Surrogate-model predictions

| crystal | symmetry | system | method | result |
|---|---|---|---|---|
| SiC | P63mc | In migration by the interstitial mechanism, 4H, charge +3 | estimated r²SCAN | migration barrier 2.22 eV |
| monoclinic HfO2 | - | pair made of In incorporated on the Hf sublattice and Y incorporated on the Hf sublattice (InHf–YHf) | surrogate HSE06 | complex binding energy (energy cost of separating the pair) for In_{Hf}⁰ + Y_{Hf}⁰ -> (In_{Hf}-Y_{Hf})⁰ 1.06 eV |